Task: estimate the ML-HSE06+SOC result for the In$_{0.5625}$Al$_{0.4375}$As$_{0.875}$Sb$_{0.125}$–Al$_{0.125}$In$_{0.875}$As heterointerface grown on GaAs(001) (remark: this method failed a lab check).
Answer: band offset CBM(In$_{0.875}$Al$_{0.125}$As) − CBM(In$_{0.5625}$Al$_{0.4375}$As$_{0.875}$Sb$_{0.125}$) -0.4 eV

Q: What does ML-HSE06+SOC give for Al0.6875Ga0.3125N/Mg0.375Zn0.625O on AlN(0001) (remark: this method failed a lab check)?
A: The band offset CBM(Mg$_{0.375}$Zn$_{0.625}$O) − CBM(Al$_{0.6875}$Ga$_{0.3125}$N) is -0.8 eV.

Q: What does ML-HSE06+SOC give for the InSb$_{0.0625}$As$_{0.9375}$–In$_{0.125}$Al$_{0.875}$As$_{0.1875}$Sb$_{0.8125}$ heterointerface grown on In$_{0.25}$Ga$_{0.75}$Sb(001) (remark: this method failed a lab check)?
A: The band offset CBM(In$_{0.125}$Al$_{0.875}$As$_{0.1875}$Sb$_{0.8125}$) − CBM(InAs$_{0.9375}$Sb$_{0.0625}$) is 1.4 eV.

Q: What does ML-HSE06+SOC give for the Ga$_{0.3125}$In$_{0.6875}$As–Al$_{0.5625}$In$_{0.4375}$As heterointerface grown on InP(001) (remark: this method failed a lab check)?
A: The band offset CBM(In$_{0.4375}$Al$_{0.5625}$As) − CBM(In$_{0.6875}$Ga$_{0.3125}$As) is 0.7 eV.

Task: estimate the ML-HSE06+SOC result for the Ga$_{0.75}$In$_{0.25}$As–Al$_{0.8125}$In$_{0.1875}$As heterointerface grown on GaAs(110) (remark: this method failed a lab check).
Answer: band offset CBM(In$_{0.1875}$Al$_{0.8125}$As) − CBM(In$_{0.25}$Ga$_{0.75}$As) 0.3 eV

Q: What does ML-HSE06+SOC give for the MgS–GaP$_{0.25}$As$_{0.75}$ heterointerface grown on InP(110) (remark: this method failed a lab check)?
A: The band offset CBM(GaAs$_{0.75}$P$_{0.25}$) − CBM(MgS) is -0.9 eV.

Q: What does ML-HSE06+SOC give for the Ga$_{0.3125}$In$_{0.6875}$As–Cd$_{0.9375}$Hg$_{0.0625}$S heterointerface grown on In$_{0.1875}$Al$_{0.8125}$As(001) (remark: this method failed a lab check)?
A: The band offset CBM(Hg$_{0.0625}$Cd$_{0.9375}$S) − CBM(In$_{0.6875}$Ga$_{0.3125}$As) is 0.0 eV.

Task: estimate the ML-HSE06+SOC result for MgS0.5625Se0.4375/In0.3125Ga0.6875As on GaP0.5Sb0.5(001) (remark: this method failed a lab check).
Answer: band offset CBM(In$_{0.3125}$Ga$_{0.6875}$As) − CBM(MgS$_{0.5625}$Se$_{0.4375}$) -0.9 eV

Q: What does ML-HSE06+SOC give for the In$_{0.1875}$Al$_{0.75}$Ga$_{0.0625}$As–Al$_{0.875}$In$_{0.125}$P heterointerface grown on GaAs$_{0.375}$P$_{0.625}$(001) (remark: this method failed a lab check)?
A: The band offset CBM(In$_{0.125}$Al$_{0.875}$P) − CBM(In$_{0.1875}$Al$_{0.75}$Ga$_{0.0625}$As) is -0.2 eV.

Q: What does ML-HSE06+SOC give for the In$_{0.375}$Ga$_{0.625}$As$_{0.875}$Sb$_{0.125}$–In$_{0.75}$Al$_{0.25}$As$_{0.375}$P$_{0.625}$ heterointerface grown on InP(001) (remark: this method failed a lab check)?
A: The band offset CBM(In$_{0.75}$Al$_{0.25}$As$_{0.375}$P$_{0.625}$) − CBM(In$_{0.375}$Ga$_{0.625}$As$_{0.875}$Sb$_{0.125}$) is 0.4 eV.

Task: estimate the ML-HSE06+SOC result for the Al$_{0.6875}$Ga$_{0.3125}$As$_{0.3125}$P$_{0.6875}$–Al$_{0.5625}$Ga$_{0.4375}$As$_{0.4375}$Sb$_{0.5625}$ heterointerface grown on Al$_{0.8125}$Ga$_{0.1875}$P(001) (remark: this method failed a lab check).
Answer: band offset CBM(Al$_{0.5625}$Ga$_{0.4375}$As$_{0.4375}$Sb$_{0.5625}$) − CBM(Al$_{0.6875}$Ga$_{0.3125}$As$_{0.3125}$P$_{0.6875}$) -0.1 eV

Q: What does ML-HSE06+SOC give for Ge/Si0.8125Ge0.15625Sn0.03125 on Si0.5625Ge0.4375(001) (remark: this method failed a lab check)?
A: The band offset CBM(Si$_{0.8125}$Ge$_{0.15625}$Sn$_{0.03125}$) − CBM(Ge) is -0.5 eV.

Q: What does ML-HSE06+SOC give for the InSb–Hg$_{0.125}$Cd$_{0.875}$S$_{0.125}$Te$_{0.875}$ heterointerface grown on CdTe(110) (remark: this method failed a lab check)?
A: The band offset CBM(Hg$_{0.125}$Cd$_{0.875}$S$_{0.125}$Te$_{0.875}$) − CBM(InSb) is 0.1 eV.

Q: What does ML-HSE06+SOC give for the Si$_{0.125}$Ge$_{0.75}$Sn$_{0.125}$–Sn$_{0.03125}$Si$_{0.96875}$ heterointerface grown on Si$_{0.75}$Ge$_{0.25}$(001) (remark: this method failed a lab check)?
A: The band offset CBM(Si$_{0.96875}$Sn$_{0.03125}$) − CBM(Si$_{0.125}$Ge$_{0.75}$Sn$_{0.125}$) is -0.3 eV.

Q: What does ML-HSE06+SOC give for the Si–In$_{0.5}$Al$_{0.125}$Ga$_{0.375}$P heterointerface grown on Si$_{0.625}$Ge$_{0.375}$(001) (remark: this method failed a lab check)?
A: The band offset CBM(In$_{0.5}$Al$_{0.125}$Ga$_{0.375}$P) − CBM(Si) is 0.6 eV.

Task: estimate the ML-HSE06+SOC result for the Al$_{0.75}$Ga$_{0.25}$As$_{0.8125}$P$_{0.1875}$–In$_{0.125}$Al$_{0.1875}$Ga$_{0.6875}$As$_{0.75}$Sb$_{0.25}$ heterointerface grown on GaAs(001) (remark: this method failed a lab check).
Answer: band offset CBM(In$_{0.125}$Al$_{0.1875}$Ga$_{0.6875}$As$_{0.75}$Sb$_{0.25}$) − CBM(Al$_{0.75}$Ga$_{0.25}$As$_{0.8125}$P$_{0.1875}$) 0.0 eV

Q: What does ML-HSE06+SOC give for the Ga$_{0.5625}$Al$_{0.4375}$As–AlP heterointerface grown on GaP(001) (remark: this method failed a lab check)?
A: The band offset CBM(AlP) − CBM(Al$_{0.4375}$Ga$_{0.5625}$As) is -0.4 eV.

Task: estimate the ML-HSE06+SOC result for the Ga$_{0.8125}$Al$_{0.1875}$As–Hg$_{0.875}$Cd$_{0.125}$Te heterointerface grown on GaAs(001) (remark: this method failed a lab check).
Answer: band offset CBM(Cd$_{0.125}$Hg$_{0.875}$Te) − CBM(Al$_{0.1875}$Ga$_{0.8125}$As) -0.9 eV

Task: estimate the ML-HSE06+SOC result for the In$_{0.4375}$Ga$_{0.5625}$As$_{0.5625}$P$_{0.4375}$–In$_{0.375}$Ga$_{0.625}$As$_{0.125}$P$_{0.875}$ heterointerface grown on GaP(001) (remark: this method failed a lab check).
Answer: band offset CBM(In$_{0.375}$Ga$_{0.625}$As$_{0.125}$P$_{0.875}$) − CBM(In$_{0.4375}$Ga$_{0.5625}$As$_{0.5625}$P$_{0.4375}$) 0.2 eV

Task: estimate the ML-HSE06+SOC result for the Ga$_{0.3125}$Al$_{0.6875}$N–In$_{0.25}$Al$_{0.125}$Ga$_{0.625}$N heterointerface grown on Mg$_{0.1875}$Zn$_{0.8125}$O(0001) (remark: this method failed a lab check).
Answer: band offset CBM(In$_{0.25}$Al$_{0.125}$Ga$_{0.625}$N) − CBM(Al$_{0.6875}$Ga$_{0.3125}$N) -1.2 eV

Task: estimate the ML-HSE06+SOC result for the ZnSe–Zn$_{0.5625}$Mg$_{0.4375}$S$_{0.125}$Se$_{0.875}$ heterointerface grown on Si$_{0.25}$Ge$_{0.75}$(001) (remark: this method failed a lab check).
Answer: band offset CBM(Zn$_{0.5625}$Mg$_{0.4375}$S$_{0.125}$Se$_{0.875}$) − CBM(ZnSe) 0.1 eV

Task: estimate the ML-HSE06+SOC result for the Ge$_{0.3125}$Si$_{0.6875}$–ZnTe$_{0.3125}$Se$_{0.6875}$ heterointerface grown on Ge(001) (remark: this method failed a lab check).
Answer: band offset CBM(ZnSe$_{0.6875}$Te$_{0.3125}$) − CBM(Si$_{0.6875}$Ge$_{0.3125}$) 0.5 eV

Task: estimate the ML-HSE06+SOC result for In0.5Ga0.5As/Hg0.125Cd0.875S on GaAs(001) (remark: this method failed a lab check).
Answer: band offset CBM(Hg$_{0.125}$Cd$_{0.875}$S) − CBM(In$_{0.5}$Ga$_{0.5}$As) -0.3 eV

Q: What does ML-HSE06+SOC give for In0.1875Al0.8125As0.4375Sb0.5625/In0.5Al0.5As on Al0.75Ga0.25As(001) (remark: this method failed a lab check)?
A: The band offset CBM(In$_{0.5}$Al$_{0.5}$As) − CBM(In$_{0.1875}$Al$_{0.8125}$As$_{0.4375}$Sb$_{0.5625}$) is 0.0 eV.